Rough figures, taken from calculations and perturbed at random

Task: estimate the approximate hybrid DFT (HSE06) result for Mg at a substitutional site next to Mg at a substitutional site (MgC–MgC) in diamond (C).
Answer: E<sub>b</sub> for Fermi level in the middle of the gap (positive means attraction) 4.59 eV

Q: What does approximate hybrid DFT (HSE06) give for Zr substituting for Al next to Ga substituting for Al (ZrAl–GaAl) in alpha-Al<sub>2</sub>O<sub>3</sub> [R-3c, no. 167]?
A: The E<sub>b</sub> for Fermi level in the middle of the gap (positive means attraction) is 0.59 eV.